{"formula": "Th (111) (Fm-3m)/GaPO4 (0001) (P3_121)", "xc": "ML-r²SCAN+rVV10", "remark": "this method failed a lab check", "work of separation [J/m²]": 3.24}
{"formula": "I41md TaP(001) on I4/mmm TiAl3(101)", "xc": "ML-r²SCAN+rVV10", "remark": "this method failed a lab check", "work of separation [J/m²]": 4.33}
{"formula": "Cu2GeSe3 (010) (Cc)/Si (100) (Fd-3m)", "xc": "ML-r²SCAN+rVV10", "remark": "this method failed a lab check", "work of separation [J/m²]": 1.60}
{"formula": "Ag2BaGeS4 (001) (I-42m)/Ti2N2Se (01-11) (P-3m1)", "xc": "ML-r²SCAN+rVV10", "remark": "this method failed a lab check", "work of separation [J/m²]": 0.52}
{"formula": "Pd (111) (Fm-3m)/GeS2 (001) (P2_1/c)", "xc": "ML-r²SCAN+rVV10", "remark": "this method failed a lab check", "work of separation [J/m²]": 1.44}
{"formula": "BAs (110) (F-43m)/PtSi (101) (Pnma)", "xc": "ML-r²SCAN+rVV10", "remark": "this method failed a lab check", "work of separation [J/m²]": 1.89}
{"formula": "Y2C (0001) (R-3m)/Cu2ZnSiTe4 (001) (I-42m)", "xc": "ML-r²SCAN+rVV10", "remark": "this method failed a lab check", "work of separation [J/m²]": 2.21}
{"formula": "LaRh (010) (Cmcm)/Ta3Al2C (100) (P4_132), coincidence cell 4", "xc": "ML-r²SCAN+rVV10", "remark": "this method failed a lab check", "work of separation [J/m²]": 2.91}
{"formula": "P-4m2 AlInAs2(100) [zincblende (110)] on R-3m As(0001)", "xc": "ML-r²SCAN+rVV10", "remark": "this method failed a lab check", "work of separation [J/m²]": 0.41}
{"formula": "LaH2 (110) (Fm-3m)/Zn2V2O7 (110) (C2/m)", "xc": "ML-r²SCAN+rVV10", "remark": "this method failed a lab check", "work of separation [J/m²]": 1.98}
{"formula": "AlP (110) (F-43m)/Ar (110) (Fm-3m)", "xc": "ML-r²SCAN+rVV10", "remark": "this method failed a lab check", "work of separation [J/m²]": 0.12}
{"formula": "P-6m2 InSe(0001) on P42/mnm MgSb2O6(001)", "xc": "ML-r²SCAN+rVV10", "remark": "this method failed a lab check", "work of separation [J/m²]": 0.44}
{"formula": "Fm-3m SrF2(110) on R-3c Al2O3(01-12)", "xc": "ML-r²SCAN+rVV10", "remark": "this method failed a lab check", "work of separation [J/m²]": 1.05}
{"formula": "Zr2InN (0001) (P6_3/mmc)/AgCl (100) (Fm-3m)", "xc": "ML-r²SCAN+rVV10", "remark": "this method failed a lab check", "work of separation [J/m²]": 2.78}
{"formula": "Pm-3m SrTiO3(100) on P4/mbm Ta3B2(110)", "xc": "ML-r²SCAN+rVV10", "remark": "this method failed a lab check", "work of separation [J/m²]": 3.14}
{"formula": "TlInS2 (0001) (P6_3/mmc)/Rb2S3 (010) (Cmc2_1)", "xc": "ML-r²SCAN+rVV10", "remark": "this method failed a lab check", "work of separation [J/m²]": 0.39}